Learned estimates of DFT results for known or invented materials (not simulated directly):

Formula; Space group; Method; Remark; Result
SrSnV2O8; C2/c; ML-r2SCAN, quasi-harmonic to first order; -; direction-averaged linear expansion coefficient αL(300 K) computed with the r2SCAN functional 7 ×10⁻⁶ K⁻¹
AgTaO3/Sr0.5Ca0.5Hf0.5Sn0.5O3 on SrTiO3(001); -; an ML model of a dielectric-dependent hybrid with spin–orbit coupling; this method failed a lab check; conduction band discontinuity ΔEc (positive if higher in Sr₀.₅Ca₀.₅Hf₀.₅Sn₀.₅O₃) 2.5 eV